Ca5Pd3 (P4/mmm)
functional: ML-DFT-r2SCAN
bulk modulus: 40 GPa

Zn3B2C6 (R-3c)
functional: ML-DFT-HSE06
formation energy: 0.2 eV per atom

tetragonal MgZrNi2Sb2 (I-42d)
functional: ML-DFT-r2SCAN
static dielectric constant: 24

NdO1.09N0.27/MoSe2 monolayer interface
functional: ML-r2SCAN with hybrid band edges
remark: a learned potential made the glass; this method failed a lab check; 4f levels left out
electron barrier: 2.3 eV

I4/mmm Pr2O2Te (103)/R-3m AgScO2 (01-12)
functional: ML-r2SCAN+rVV10
remark: this method failed a lab check
work of separation: 1.1 J/m²

R-3c Cr2O3 (0001) on a Fm-3m HfO2 (110) substrate
functional: ML-r2SCAN+rVV10 with HSE06 band edges
valence offset (film less substrate): 0.5 eV

WAs2Te2 (P3m1)
functional: ML-DFT-r2SCAN
bulk modulus: 26 GPa

triclinic Li5Cu3Hf3GeO12 (P-1)
functional: ML-r2SCAN+U
bulk modulus: 109 GPa

PbTiO3/AgTaxSb1−xO3 (x = 0.5) heterojunction grown on BiScO3(001)
functional: an ML model of a dielectric-dependent hybrid with spin–orbit coupling
remark: this method failed a lab check
hole barrier from the first layer into the second: 0.8 eV

monoclinic CaZnSi2O6 (C2/c)
functional: ML-DFT-r2SCAN
remark: without LO-TO splitting
highest zone-center phonon: 1034 cm⁻¹

glassy (B2O3)0.192(HfO2)0.37(Ta2O5)0.178(WO3)0.26
functional: ML-DFT-r2SCAN
remark: a learned potential made the glass
static dielectric constant: 11

amorphous N79P21
functional: ML-DFT-r2SCAN
remark: a learned potential made the glass
density: 2.9 g/cm³

diamond (100)–ScZn12 interface
functional: ML-DFT-r2SCAN
interface energy: 3.9 J/m²

cubic Ba2GaNbO6 (Fm-3m), Tm-on-Ba substitution
functional: ML-DFT-HSE06
remark: further charges may be stable; 4f levels left out
transition level above valence band (+1/0): 4.1 eV

hexagonal BaCa2(0001) surface (P6/mmm)
functional: ML-DFT-r2SCAN
work function: 2.6 eV

Pm-3m Ti3InN (100) on Cmc21 Mg2PN3 (100)
functional: ML-r2SCAN+rVV10 with HSE06 band edges
remark: this method failed a lab check
electron barrier: 2.4 eV

film of In (101) on Pb-terminated tetragonal perovskite-type PbTiO3 (100)
functional: ML-r2SCAN+rVV10 with HSE06 band edges
electron barrier: 1.1 eV

monoclinic Ti6CS2 (C2/m), C_S–S_C double antisite, charge: 0
functional: ML-DFT-r2SCAN
energy to exchange two nearby atoms: 1.8 eV

monoclinic MgGa2Ge2O8 (P21/c), Sb-on-Ge substitution
functional: ML-r2SCAN with HSE06 band edges
remark: further charges may be stable
transition level above valence band (0/-1): 3.8 eV

SiGe (100)–HfSn interface
functional: ML-DFT-r2SCAN
interface energy: 0.5 J/m²

glassy SiO2–TiO2 (76 mol% SiO2, 24 mol% TiO2)
functional: ML-DFT-r2SCAN
remark: a learned potential made the glass
predicted gap with tail states: 3.7 eV

glassy Si0.64Ga0.36O1.32N0.33
functional: ML-DFT-r2SCAN
remark: a learned potential made the glass
formation energy: -2.3 eV/atom

orthorhombic TaMgO4 (Fmm2), neutral O-site vacancy, O-rich limit
functional: ML-DFT-r2SCAN
formation energy: -0.1 eV

RbNa2H3 (Immm)
functional: ML-DFT-r2SCAN
electron effective mass: 0.5 electron masses